Surrogate-model predictions

| Crystal | System | Method | Result |
|---|---|---|---|
| cubic CeO2 | H_i-Na_i pair | ML-estimated HSE06 | complex binding energy with E_F at mid-gap 0.14 eV |
| wurtzite GaN | Nb_Ga substitution next to O on the N site | ML-predicted HSE06 | energy gain upon Nb_Ga(+2) + O_N(+1) → Nb_Ga–O_N(+3) -1.28 eV |
| bulk 2H-MoS2 | complex of a Si_Mo substitution and a lithium atom at an interstitial site | ML-estimated HSE06 | neutral complex dissociation energy 1.72 eV |
| 4H-SiC | substitutional Pt on the C site immediately neighbouring a single B atom replacing Si | ML-predicted HSE06 | reaction energy gain for B_Si(-1) + Pt_C(-1) → B_Si–Pt_C(-2) 0.74 eV |